ML estimates for real and hypothetical materials

Crystal & Space group & System & Theory & Remark & Result \\
\hline
SrNF6 & C2/m & - & ML-r²SCAN & - & predicted lowest direct bandgap 1.0 eV \\
La$_4$VTe$_2$Se & P2/m & - & ML-r2SCAN+rVV10 & - & Pugh's ratio B/G 2.0 \\
K$_3$Zn$_2$As$_2$ & R$\bar{3}$m & - & ML-r²SCAN & - & ρ × λ (worst axis) 322 ×10⁻¹⁶ Ω m² \\
InAlN$_2$ & I$\bar{4}$2d & H in an interstitial position (H$_\text{i}$), defect formation energy minimized over growth conditions & ML-r2SCAN with HSE06 band edges & further charges may be stable & E$_{form}$ at the VBM (q = +1) -0.5 eV \\
NaLaNb4O12 & I4/mmm & at 300 K & ML-r²SCAN & - & lattice contribution to the thermal conductivity with 100 nm grains 2.7 W/(m·K) \\
In(101) on a LaB$_6$(111) substrate & - & - & ML-r2SCAN+rVV10 & this method failed a lab check & work of adhesion W$_{ad}$ (at most 2γ_metal) 0.9 J/m2 \\
Ta$_3$Co$_{16}$ & R3 & - & ML-r²SCAN & - & R(633 nm) 60 % \\
La$_5$Ru$_6$Sn & Immm & - & ML-r²SCAN & - & R(550 nm) 51 % \\
MAX-phase Ti$_2$AlN(0001) grown on hexagonal NbB$_2$(0001) & - & - & ML-r2SCAN+rVV10 & - & V$_{CPD}$ -0.8 eV \\
MgTe (magnesium telluride) & P6$_3$/mmc & substitutional Ni on the Mg site (Ni$_\text{Mg}$) & ML-r2SCAN+rVV10, against HSE06's band edges & - & deepest defect energy level (above the VBM or below the CBM, whichever is closer) 0.41 eV \\
ZnTiTa$_2$O$_8$ & P2 & - & ML-r²SCAN & - & spin-orbit-corrected formation energy per atom -2.9 eV atom⁻¹ \\
K$_3$NaBr$_4$ & Cmmm & - & ML-r2SCAN with spin–orbit coupling & - & SOC-induced valence-band spin splitting 0.0 meV \\
a-Hf–Si–Y–O–N (15.9 at.% Hf, 14 at.% Si, 7.9 at.% Y, 43.6 at.% O and 18.7 at.% N) & - & - & ML-r2SCAN with HSE06's shift & a learned potential made the glass; this method failed a lab check & real part of the refractive index at 633 nm 2.06 \\
RbLa7Ir12O36(O2) & P1 & - & ML-r²SCAN & - & maximum local magnetic moment 0.6 Bohr magnetons \\
Pd$_2$CrSe$_2$ & Ibam & - & ML-r²SCAN & - & elastic stiffness constant C$_{12}$ 57 GPa \\
TiN(001) on SiC(110) (zinc blende structure) & - & - & ML-r2SCAN+rVV10 & this method failed a lab check & contact angle 89 degrees \\
Ca6Mg3Sc3As4N13 & P2/c & - & ML-r2SCAN+rVV10 & - & magnetization M 0.00 μB per atom \\
TiRh3 & Pm-3m & - & ML-r²SCAN & - & cohesive energy 5.9 eV atom⁻¹ \\
Sr$_3$LuAg$_3$GeI$_8$ & R$\bar{3}$ & - & ML-r2SCAN+rVV10 shifted to the HSE06 gap & - & static index of refraction (electronic only) 2.3 \\
Ba2MnWO6 & Fm-3m & (100) surface, from the bulk band edges & ML-r2SCAN+U & - & electron affinity (EA) 0.9 eV \\
TlAlO$_2$ & I4mm & - & ML-DD-r2SCANH with spin-orbit coupling & - & lowest direct band-to-band transition energy minus band gap in DD-r2SCANH 0.22 eV \\
La$_2$Pt$_2$Sr$_3$ & C2/m & - & ML-r²SCAN & - & real part ε$_1$ of the complex permittivity for 633 nm light -6 \\
BaAgScSe$_3$ & Pnma & - & ML-r²SCAN & - & cohesive energy 4.4 eV atom⁻¹ \\
SrAg2N2 & P4/mmm & - & ML-r²SCAN & - & imaginary dielectric function ε$_2$ (interband only) at 1.25 eV 5.1 \\